Estimates for ideal, clean interfaces

orthorhombic LaRh(010) grown on cubic MgAu(110) by ML-estimated r2SCAN+rVV10 → work of separation 1.57 J/m²
P-3m1 Ni2In3(0001) on Fd-3m Si(111) by ML-estimated r2SCAN+rVV10 (remark: this method failed a lab check: work of separation) → work of separation 2.32 J/m²
Pm-3m ErMg(100) on Fm-3m TiN(100) by ML-estimated r2SCAN+rVV10 → work of separation 2.11 J/m²
Pm-3m SrMg(100) on Cmcm YSi(010) by ML-estimated r2SCAN+rVV10 → work of separation 1.52 J/m²
cubic YB$_{12}$(111) grown on tetragonal FePt(001) by ML-estimated r2SCAN+rVV10 → work of separation 6.16 J/m²
tetragonal Nb$_{3}$B$_{2}$(111) grown on hexagonal Ru(0001) by ML-estimated r2SCAN+rVV10 → work of separation 5.18 J/m²
fcc Cu(110) grown on tetragonal AlInP$_{2}$(100) [zincblende (110)] by ML-estimated r2SCAN+rVV10 (remark: this method failed a lab check: work of separation) → work of separation 1.84 J/m²
cubic NbN(100) grown on tetragonal PdHg(101) by ML-estimated r2SCAN+rVV10 → work of separation 1.71 J/m²